Read every value below as a machine-learned estimate of what the stated method would give, not as a calculation or measurement. Some random noise has been added.

Within the estimated HSE06 hybrid DFT approximation, the total neutral-cluster binding energy for a complex of one vacancy and two Mg and two Ge on adjoining lattice sites in diamond cubic Si (Fd-3m) takes the value 5.7 eV.
The table lists the estimated r2SCAN meta-GGA dopant segregation energy for Eu (bcc) on Ge(001) with substitutional In on the Ge site at the interface (remark: an idealized interface) as about -0.6 eV.
In the case of a pair made of the Cl interstitial and the F interstitial in h-BN, the binding energy (> 0 is attractive) for neutral pair from neutral constituents from estimated HSE06 hybrid DFT is 1.8 eV.
If estimated HSE06 hybrid DFT is used for the Co-In pair (Co_i–In_Zn) in cubic zinc telluride, the resulting Eb (positive means attraction) for neutral pair from neutral constituents is about 0.86 eV.
With estimated HSE06 hybrid DFT, the E_b (positive if bound) for neutral defects for a Ru interstitial defect adjacent to a Ta interstitial defect (Ruᵢ–Taᵢ) in zinc-blende aluminium arsenide is 1.9 eV.
We report the estimated HSE06 hybrid DFT pairing energy (positive means attraction) for neutral pair from neutral constituents for the (S_Si–Nb_Si) defect complex in zinc-blende GeSi (F-43m, compositionally ordered alloy) as about 1.1 eV.
Within estimated r2SCAN meta-GGA, the relaxed work of separation for Ti-terminated Ti₂AlN(0001) (211 MAX structure) covered first with F at a dose of 3.0e14 cm^-2 and then with Tl(0001) (remark: not checked against measurements) comes to 1.4 J/m^2.
Estimated r2SCAN meta-GGA puts the dopant segregation energy (best interface site relative to the semiconductor interior, negative if the interface is preferred) for an interface between RhSi and Si(001) containing the H_i defect (remark: an idealized interface) at -1.19 eV.
What does estimated HSE06 hybrid DFT give for the binding energy (positive if they attract) (between neutral defects) of Ta on Si's site next to interstitial Na in zinc-blende SiGe (F-43m, an ordered alloy)? 0.6 eV.
Density functional theory with estimated HSE06 hybrid DFT puts the binding energy (positive if they attract) (between neutral defects) for the chromium-nitrogen pair (Cr_i–N_i) in β-trisilicon tetranitride (P6_3/m) at 5.7 eV.
According to estimated HSE06 hybrid DFT, the pair binding energy (positive if bound) for neutral defects for a single vacancy next to strontium at a substitutional site in diamond-cubic germanium equals 2.69 eV.
In the estimated HSE06 hybrid DFT description of the B–F complex (B_Hf–F_i) in zircon-type HfO4Si, the binding energy of the complex (energy cost of separating the pair) for neutral defects is about 2.7 eV.
Within estimated HSE06 hybrid DFT, the binding energy (positive if they attract) (between neutral defects) for an Au interstitial paired with a Ge vacancy in Ge (germanium) comes to 3.1 eV.
With estimated HSE06 hybrid DFT, the E_bind for neutral pair from neutral constituents (isolated defects minus complex) for interstitial Nb next to interstitial Ta in tetragonal SrTiO3 (I4/mcm) is about 1.5 eV.
[estimated r2SCAN meta-GGA] The solute segregation energy (energy with the dopant at its preferred interface site less that with it in the semiconductor) for an interstitial C atom at the interface of Si(001) with an overlayer of NiB (relaxed from COD 9008947) (remark: an idealized interface) is about -1.7 eV.
Next is substitutional C on the Ge site at an interface site in the Rh/Ge(110) stack (remark: an idealized interface), where estimated r2SCAN meta-GGA puts the interface segregation energy (lowest-energy interface site minus semiconductor bulk site) at -0.6 eV.
Next is an interstitial W atom at the interface that Si(110) forms with VSi₂ (CrSi2 type) (remark: an idealized interface), where estimated r2SCAN meta-GGA puts the interface segregation energy (referenced to the dopant inside the semiconductor, negative if the best interface site attracts it) at -3.2 eV.
